Values estimated by a neural network for known or invented materials:

[ML-r²SCAN] a-HfO2/largely disordered BeZn interface (remark: a learned potential made the glass; this method failed a lab check): effective metal work function = 3.6 eV
[ML-r²SCAN] orthorhombic GaAlCaO4 (space group Pbcm, no. 57), temperature: 300: mean κ_lat at room temperature with no phonon–isotope scattering (r2SCAN phonon BTE) = 9 W/m-K
[ML-r2SCAN+rVV10] Ni2GaAlS5 (space group P-3): electron band mass = 1.9 m_e
[ML-r²SCAN] tetragonal Hf2CuAgS4 (space group I-4, no. 82): clamped-ion permittivity ε∞ computed with the r2SCAN functional = 10
[ML-r2SCAN+rVV10 with HSE06 band edges] Zn(0001)/corundum-type Ga2O3(0001): n-SBH = 1.3 eV
[ML-r²SCAN] Re2P on Si(110): interfacial energy σ = 1.2 J/m2
[ML-r²SCAN] glassy Zn–Ge–W–Si–O (25.9 at.% Zn, 6.9 at.% Ge, 4.5 at.% W, 3.2 at.% Si and 59.5 at.% O) (remark: a learned potential made the glass): DC dielectric constant = 11
[ML-r²SCAN] monoclinic PtPd7Hg8Rb8O24 (space group C2/m, no. 12): electron band mass = 3 m_e
[ML-r²SCAN] rhombohedral Bi6AsO12 (space group R-3, no. 148), (0001) surface plane: vacuum work function = 5.8 eV
[ML-r2SCAN+rVV10 with HSE06 band edges] C20H8S2 (space group P21/c), S on C's site, in the growth that favours it most (remark: further charges may be stable): defect formation energy with EF halfway between the VBM and CBM = 1.2 eV
[ML-r²SCAN] W36N19 (space group Cm), neutral N vacancy, N-rich: formation energy = 0.6 eV
[ML-r²SCAN] SrCaMg2Zn4 (space group R-3m): plasma frequency ωp = 5.2 eV